A fitted model's guesses for materials that may not exist

Q: What does ML-r2SCAN give for Y2AlGe in Amm2?
A: The elastic stiffness constant C13 is 30 GPa.